Calculated results with some random noise added

Compound, Symmetry, System, Method, Remark, Result
diamond-cubic Ge, Fd-3m, P at a site normally held by Ge in the first coordination shell of one S atom in place of a host Ge atom, approximate HSE06, at or just beyond a band edge in HSE06, transition level above valence band (+1/-1) 0.46 eV
"crystalline InGaZnO4, with Ga and Zn ordered in rows", -, Si occupying one Ga site and one F atom in place of a host O atom on neighbouring sites, approximate HSE06, -, binding energy of the neutral pair -0.18 eV
4H-SiC, -, complex of Cl substituting for C and substitutional P on the C sublattice, approximate HSE06, -, location of ε(0/-1) above the valence band edge 3.38 eV
low quartz (SiO2), -, F in place of one O atom paired with a F atom occupying an O site, approximate HSE06, -, binding energy (positive if they attract) (F_O(-1) + F_O(+1) → F_O–F_O(0)) 3 eV
HfSiO4, I41/amd, nearest-neighbor pair of phosphorus on the silicon site and a P_Si substitution, approximate HSE06, some electrons of P_Si–P_Si(-4) may be the host's own; P_Si–P_Si(-4) may not be converged, distance of the -2/-4 level below the conduction band 1 eV
monoclinic ZrO2, -, Si_Zr substitutional defect and the Ge_Zr substitutional defect on neighbouring sites, approximate HSE06, -, thermodynamic 0/-2 level above the valence band 3.51 eV
cubic GaAs, -, Cu on Ga's site next to In on Ga's site, approximate HSE06, -, pair binding energy at total charge -2 -0.15 eV
monoclinic HfO2, P21/c, In_Hf-Cu_i pair, approximate HSE06, the host may rearrange around In_Hf–Cu_i(-3); some electrons of In_Hf–Cu_i(-3) may be the host's own; a lower state of In_Hf–Cu_i(-3) may be missing, association energy for In_Hf(-1) + Cu_i(-1) + e⁻ → In_Hf–Cu_i(-3) 0.58 eV